These calculated values have been blurred a little, so none is exact.

Our approximate hybrid DFT (HSE06) estimate of the segregation energy (from the interior of AlAs) for Si in place of Al or Ga at the interface of AlAs on GaAs(001) (1.56×10¹⁴ per cm²) is about -0.02 eV.
Note that the approximate hybrid DFT (HSE06) segregation energy (from the interior of GaAs) for aluminum substituted for gallium or indium at the interface between In0.25Ga0.75As and the GaAs(001) substrate (1.56·10¹⁴ at./cm²) is about -0.03 eV.
Approximate DFT (r2SCAN) | the chlorine interstitial defect at the interface formed by Si0.5Ge0.5 on the (001) face of silicon (0.84·10¹⁴ at./cm²) (remark: the alloy is an ordered stand-in) | segregation energy (from the interior of Si) | about -0.11 eV
Within the approximate hybrid DFT (HSE06) approximation, the segregation energy (from the interior of Ge) for the Ge/Si(111) heterostructure with an interfacial Ge or Si atom replaced by P (1.95·10¹⁴ at./cm²) takes the value -0.3 eV.
With exchange and correlation described by approximate DFT (r2SCAN), the segregation energy (from the interior of In0.5Ga0.5P) for scandium substituted for gallium or indium at the interface between In0.5Ga0.5P and the GaAs(001) substrate (1.56·10¹⁴ at./cm²) is 0.12 eV.
The approximate DFT (r2SCAN) number for the segregation energy (from the interior of Ge) of the Ge/Si(001) heterostructure with an interfacial Ge or Si atom replaced by In (0.84·10¹⁴ at./cm²) is about 0.07 eV.
Next is Ga in place of Ge or Si at the interface of Si on Si0.75Ge0.25(001) (1.66×10¹⁴ per cm²) (remark: the alloy is an ordered stand-in), where approximate DFT (r2SCAN) puts the segregation energy (from the interior of Si0.75Ge0.25) at about -0.04 eV.
At the approximate hybrid DFT (HSE06) level, the segregation energy (from the interior of Si) for interstitial copper at the interface of silicon grown on (001)-oriented Si0.75Ge0.25 (1.66·10¹⁴ at./cm²) (remark: the alloy is an ordered stand-in) is about -0.01 eV.
The approximate DFT (r2SCAN) number for the segregation energy (from the interior of Si0.75Ge0.25) of substitutional Ga on Ge or Si sites at the Si0.75Ge0.25/Si(001) interface (1.69·10¹⁴ at./cm²) (remark: the alloy is an ordered stand-in) is 0.0 eV.
The predicted segregation energy (from the interior of GaAs) for scandium substituted for aluminum or gallium at the interface between AlAs and the GaAs(001) substrate (1.56·10¹⁴ at./cm²), using approximate DFT (r2SCAN), is about -0.1 eV.
Estimated segregation energy (from the interior of Si) for the Ge/Si(001) heterostructure with an interfacial Ge or Si atom replaced by Te (0.84·10¹⁴ at./cm²) (approximate DFT (r2SCAN)): 0.10 eV.
The short answer is that the approximate hybrid DFT (HSE06) segregation energy (from the interior of In0.5Ga0.5As) for S in place of As or P at the interface of In0.5Ga0.5As on InP(001) (1.43×10¹⁴ per cm²) is about -0.02 eV.
Turning to interfacial Sb-site N in the InAs/GaSb(001) heterostructure (1.33·10¹⁴ at./cm²), the approximate DFT (r2SCAN) segregation energy (from the interior of GaSb) amounts to -0.4 eV.
As for the fluorine interstitial defect at the interface formed by GaAs on the (110) face of germanium (1.46·10¹⁴ at./cm²), the segregation energy (from the interior of GaAs) with approximate hybrid DFT (HSE06) comes out at about -0.18 eV.
